Estimates for ideal, clean interfaces

compound	theory	remark	result
Hf₅Si₃(10-11) on top of TiSi₂(111) [Fddd]	ML-estimated r²SCAN+rVV10	-	work of interfacial separation 3.39 J/m2
P4/mbm Nb3Si2(100) on Fm-3m Ag(111)	ML-estimated r²SCAN+rVV10	-	work of interfacial separation 2.48 J/m2
Pnma PdSi(011) on P42/mnm TiO2(101)	ML-estimated r²SCAN+rVV10	this method failed a lab check: work of separation	work of interfacial separation 1.47 J/m2
cubic La(110) on top of ZnP₂(001)	ML-estimated r²SCAN+rVV10	this method failed a lab check: work of separation	work of interfacial separation 2.04 J/m2
tetragonal YSi₂(001) on top of ZrMo₂(111)	ML-estimated r²SCAN+rVV10	-	work of interfacial separation 4.29 J/m2
AgMg(110)/S-terminated 211 MAX-type Ti₂SC(0001)	ML-estimated r²SCAN+rVV10	this method has passed no lab check, and failed one on pairs that react	work of separation (WoS) 1.83 J/m2
LaPt₂(110) on top of hexagonal GaN(11-20)	ML-estimated r²SCAN+rVV10	this method failed a lab check: work of separation	work of interfacial separation 2.1 J/m2
Co₂MnGa(100) on top of HoRh(111)	ML-estimated r²SCAN+rVV10	-	work of interfacial separation 3.9 J/m2
HfW₂(110) on top of HoNiSb(110)	ML-estimated r²SCAN+rVV10	this method failed a lab check: work of separation	work of interfacial separation 3.26 J/m2
CsF(100) on top of CaHBr(001)	ML-estimated r²SCAN+rVV10	-	work of interfacial separation 0.14 J/m2
I41/amd WB(001) on Pm-3m Ti3AlC(100)	ML-estimated r²SCAN+rVV10	-	work of interfacial separation 4.15 J/m2
Aem2 Ta3S2(010) on P3121 GeO2(10-10)	ML-estimated r²SCAN+rVV10	this method failed a lab check: work of separation	work of interfacial separation 0.83 J/m2